Values estimated by a neural network for possibly hypothetical materials (not first-principles results).

[ML-r²SCAN+rVV10] Y4AsTeSe2 in P2/m: second-order elastic constant C12 = 41 GPa
[ML-DFT (r2SCAN)] tetragonal MgZrNi4Zn2 in #123: second-order elastic constant C12 = 74 GPa
[ML-DFT (r2SCAN)] tetragonal ScPt6Ga in #123: second-order elastic constant C12 = 186 GPa
[ML-DFT (r2SCAN)] orthorhombic Ca4CuGa3 in #25: second-order elastic constant C12 = 31 GPa
[ML-DFT (r2SCAN)] hexagonal ScAcO3 in #194: second-order elastic constant C12 = 106 GPa
[ML-r²SCAN+rVV10] monoclinic C6H4W2O4 in #14: second-order elastic constant C12 = 15 GPa
[ML-DFT (r2SCAN)] rhombohedral MgY2Al9 in #166: second-order elastic constant C12 = 55 GPa
[ML-r²SCAN+rVV10] tetragonal LaRhNi in #129: second-order elastic constant C12 = 87 GPa
[ML-r²SCAN+U] tetragonal BaCo(SO4)2 in #87: second-order elastic constant C12 = 39 GPa
[ML-DFT (r2SCAN)] orthorhombic Zr6MgCo5 in #71: second-order elastic constant C12 = 76 GPa
[ML-r²SCAN+U+rVV10] orthorhombic Mn4SeS3O4 in #59: second-order elastic constant C12 = 49 GPa
[ML-r²SCAN+U+rVV10] GaSnVF6 in P1: second-order elastic constant C12 = 20 GPa
[ML-r²SCAN+rVV10] tetragonal Ac2La4AsP3Se2 in #123: second-order elastic constant C12 = 33 GPa
[ML-DFT (r2SCAN)] tetragonal La6Al6Co14Si3Ge5 in #123: second-order elastic constant C12 = 54 GPa
[ML-r²SCAN+U] trigonal NaCuCoF6 in #150: second-order elastic constant C12 = 48 GPa
[ML-DFT (r2SCAN)] tetragonal Ti3MnRu4 in #123: second-order elastic constant C12 = 133 GPa
[ML-DFT (r2SCAN)] Sc6FeZn2 in P-62m: second-order elastic constant C12 = 50 GPa
[ML-DFT (r2SCAN)] tetragonal ScIrSbO in #129: second-order elastic constant C12 = 115 GPa
[ML-DFT (r2SCAN)] orthorhombic Y4Ni3Pt in #25: second-order elastic constant C12 = 75 GPa
[ML-r²SCAN+U] rhombohedral Co5SbO8 in #166: second-order elastic constant C12 = 129 GPa
[ML-DFT (r2SCAN)] cubic ScRhCuGa in #216: second-order elastic constant C12 = 137 GPa
[ML-DFT (r2SCAN)] monoclinic KYCr2O8 in #15: second-order elastic constant C12 = 29 GPa
[ML-DFT (r2SCAN)] rhombohedral Mg2In3AlO8 in #166: second-order elastic constant C12 = 122 GPa
[ML-DFT (r2SCAN)] orthorhombic Ni7P5 in #67: second-order elastic constant C12 = 135 GPa
[ML-DFT (r2SCAN)] Mg5Au2Sn2 in Cmce: second-order elastic constant C12 = 43 GPa
[ML-DFT (r2SCAN)] Mg2PtLa2 in Immm: second-order elastic constant C12 = 39 GPa
[ML-DFT (r2SCAN)] orthorhombic SrAl5Si2 in #71: second-order elastic constant C12 = 48 GPa
[ML-r²SCAN+rVV10] Rb3Na4LiH16N8 in P21: second-order elastic constant C12 = 11 GPa
[ML-DFT (r2SCAN)] orthorhombic YMnPd in #74: second-order elastic constant C12 = 54 GPa
[ML-DFT (r2SCAN)] triclinic CuV2Se2O10 in #2: second-order elastic constant C12 = 32 GPa
[ML-DFT (r2SCAN)] tetragonal V4Mo3Pt in #123: second-order elastic constant C12 = 161 GPa
[ML-DFT (r2SCAN)] orthorhombic CaFe5 in #63: second-order elastic constant C12 = 60 GPa